Properties predicted by machine learning for known or invented materials (not calculations):

The (101) face of InFe2CuSe4 in I-42m was studied in ML-r2SCAN meta-GGA, where its ionization potential (IP) equals 5.15 eV.
Within ML-r2SCAN meta-GGA, the (041) face of MgI2·8H2O in Cmce is found to have an ionization potential (IP) of 6.04 eV.
The (11-20) face of SnAlSrCl in P3m1 was studied in ML-r2SCAN+rVV10, where its ionization potential (IP) equals 3.98 eV.
The (110) face of NiCuSi2O6 in P21/c was studied in ML-r2SCAN meta-GGA, where its ionization potential (IP) equals 6.72 eV.
Within ML-r2SCAN+rVV10, the (10-4) face of InLiI4 in P21/c is found to have an ionization potential (IP) of 6.67 eV.
The (001) face of NaGeSe2 in Pnma was studied in ML-r2SCAN+rVV10, where its ionization potential (IP) equals 5.13 eV.
The (010) face of Zn5Mg3Ge2S6O6 in Pna21 was studied in ML-r2SCAN meta-GGA, where its ionization potential (IP) equals 6.34 eV.
Within ML-DFT (PBEsol), the (10-17) face of LuRbO2 in R-3m is found to have an ionization potential (IP) of 2.94 eV.
Within ML-r2SCAN meta-GGA, the (0001) face of K3YCl6 in R-3 is found to have an ionization potential (IP) of 6.90 eV.
The (10-3) face of Al2AuZnSiN5 in P21 was studied in ML-r2SCAN meta-GGA, where its ionization potential (IP) equals 5.33 eV.
The (001) face of MoO4Te in P21/c was studied in ML-r2SCAN+rVV10, where its ionization potential (IP) equals 5.82 eV.
Within ML-r2SCAN+rVV10, the (011) surface of Y2Tl21TeH7S16 in P21/c is found to have an ionization potential (IP) of 4.74 eV.
Within ML-r2SCAN meta-GGA, the (110) face of Dy2Cd3Ge3O12 in Ia-3d (remark: 4f levels left out) is found to have an ionization potential (IP) of 5.87 eV.
Within ML-r2SCAN meta-GGA, the (0001) face of ordered K0.5Li1.5S in P-3m1 is found to have an ionization potential (IP) of 2.53 eV.
The (201) face of MnLiF3 in Pnma was studied in ML-r2SCAN+U, where its ionization potential (IP) equals 5.78 eV.
The (100) face of C4H6O3 in P21/c was studied in ML-r2SCAN meta-GGA, where its ionization potential (IP) equals 6.30 eV.
Within ML-r2SCAN+rVV10, the (100) surface of RbSrTa4InO13 in P21 is found to have an ionization potential (IP) of 5.12 eV.
The (101) surface of BeLa2O4 in Pnma was studied in ML-r2SCAN meta-GGA, where its ionization potential (IP) equals 4.91 eV.
The (01-18) face of Al4ZnMgO8 in R-3m was studied in ML-r2SCAN+D4, where its ionization potential (IP) equals 6.15 eV.
The (01-12) face of ZnBaO2 in P3121 was studied in ML-r2SCAN meta-GGA, where its ionization potential (IP) equals 4.49 eV.
Within ML-r2SCAN meta-GGA, the (110) face of cubic antiperovskite Ca3PN is found to have an ionization potential (IP) of 1.89 eV.
Within ML-r2SCAN meta-GGA, the (010) face of Ni3Te2O12Se in Cmcm is found to have an ionization potential (IP) of 7.08 eV.
Within ML-r2SCAN meta-GGA, the (01-11) surface of Ba4Nb2O9 in P321 is found to have an ionization potential (IP) of 4.53 eV.
The (101) face of NbLa3O7 in Cmcm was studied in ML-r2SCAN meta-GGA, where its ionization potential (IP) equals 5.91 eV.
The (100) face of La2S3 in Fddd was studied in ML-r2SCAN meta-GGA, where its ionization potential (IP) equals 5.37 eV.
Within ML-r2SCAN meta-GGA, the (001) surface of GeSI2 in C2/c is found to have an ionization potential (IP) of 6.40 eV.
The (0001) surface of SnI2 in P-3m1 was studied in ML-r2SCAN+rVV10, where its ionization potential (IP) equals 5.93 eV.
Within ML-r2SCAN meta-GGA, the (110) face of AlInCdSe4 in I-4 is found to have an ionization potential (IP) of 6.06 eV.
The (10-11) face of Zn2SrP2 in P-3m1 was studied in ML-r2SCAN meta-GGA, where its ionization potential (IP) equals 3.76 eV.
Within ML-r2SCAN+rVV10, the (11-20) surface of NH4MgBr3 in P63 is found to have an ionization potential (IP) of 6.87 eV.
The (100) surface of CdAs4S6O3 in P42/mnm was studied in ML-r2SCAN meta-GGA, where its ionization potential (IP) equals 6.19 eV.
The (112) face of Al4ZrO8 in C2/m was studied in ML-r2SCAN meta-GGA, where its ionization potential (IP) equals 7.05 eV.